# Output of a DFT surrogate for materials that may not exist (not simulated directly)

formula & space group & functional & electron-phonon resistivity at 300 K [μΩ-cm] \\
\hline
La2HfSc6N9 & #99 & ML-PBEsol+SOC & 27.5 \\
Sc12Ta3N5O10 & #83 & ML-PBEsol & 28.9 \\
ZrB2 & #191 & ML-PBEsol & 5.2 \\
Hf4Th6AlSi3Te6 & #111 & ML-r2SCAN & 33.8 \\